Surrogate-model predictions

formula & theory & remark & work of separation [J/m²] \\
\hline
R-3m BaNiF$_{6}$(11-20)/I4$_{1}$/amd ScVO$_{4}$(100) stack & estimated r²SCAN+rVV10 & - & 0.37 \\
Pm-3m TmAu(100)/R-3m Sr$_{3}$P$_{2}$O$_{8}$(01-12) stack & estimated r²SCAN+rVV10 & this method failed a lab check: work of separation & 1.2 \\
Pm-3m MgAg(110)/Fm-3m Pd(100) stack & estimated r²SCAN+rVV10 & - & 3.8 \\
Fd-3m MgSc$_{2}$S$_{4}$(110)/Fm-3m CsF(110) stack & estimated r²SCAN+rVV10 & - & 0.8 \\
CoAl(110) on CeO2(110) (fluorite structure) & estimated r²SCAN+rVV10 & this method failed a lab check: a work of adhesion's change between two substrates & 1.56 \\
I4/mmm MoSi$_{2}$(001)/Pbca ZnAs(001) stack & estimated r²SCAN+rVV10 & this method failed a lab check: work of separation & 1.41 \\
YSi(010) (CrB structure) with a Tl(0001) overlayer & estimated r²SCAN+rVV10 & this method has passed no lab check, and failed one on pairs that react & 1.3 \\
P63/mmc Tc(10-10) on F-43m ZnTe(100) & estimated r²SCAN+rVV10 & this method failed a lab check: work of separation & 1.83 \\
P-3m1 La$_{2}$O$_{2}$Se(0001)/P-3m1 Mg$_{3}$Sb$_{2}$(10-11) stack & estimated r²SCAN+rVV10 & - & 0.71 \\
Ia-3 Pr2O3(100) on Fm-3m BaTe(100) & estimated r²SCAN+rVV10 & - & 0.76 \\
OsO$_{2}$(110) (rutile structure) with a Ni(001) overlayer & estimated r²SCAN+rVV10 & this method has passed no lab check, and failed one on pairs that react & 2.85 \\
Pmn2$_{1}$ AgCd$_{2}$GaS$_{4}$(100)/Pa-3 MgTe$_{2}$(110) stack & estimated r²SCAN+rVV10 & - & 0.64 \\